formula & space group & case & method & κ$_L$ at 100 nm grain size [W/m·K] \\
\hline
monoclinic MgAl$_2$SiO$_6$ & C2/c, monoclinic & at 300 K & ML-r²SCAN & 4.9 \\
SnV3O8 & P1 & at 300 K & ML-r2SCAN+U & 6.3 \\
BeZn3Ge2O8 & P-1 & at 300 K & ML-r²SCAN & 4.27 \\
rhombohedral SrAs$_2$ & R-3c, rhombohedral & at 300 K & ML-r²SCAN & 1.39 \\